Properties predicted by machine learning for known or invented materials:

Task: estimate the ML-r2SCAN with HSE06's shift result for a-Ag-Sn (4 at.% Sn, balance Ag) (remark: a learned potential made the glass; this method failed a lab check).
Answer: predicted Tauc-plot optical bandgap 2.06 eV

Q: What does ML-r2SCAN+rVV10 give for Cs3Au3Bi2 (R-3m)?
A: The effective mass (holes) is 0.60 m_0.

Task: estimate the ML-r2SCAN+rVV10 with HSE06 band edges result for tetragonal Ga₂Te₅(121) on cubic BaSnO₃(110), coincidence cell 2.
Answer: valence band offset (Ga₂Te₅ relative to BaSnO₃) 2.54 eV

Q: What does an ML model of the study of a defect (r2SCAN, against HSE06's band edges) give for iron replacing copper in CuSiB₆ (Cmce) (remark: further charges may be stable)?
A: The defect formation energy at mid-gap under the most favorable growth conditions is 1.12 eV.